Machine-learning estimates for known or invented materials:

- ScPd₃/Si(001), with interfacial B: ML-r2SCAN with HSE06 band edges (remark: this method failed a lab check) n-type SBH 0.53 eV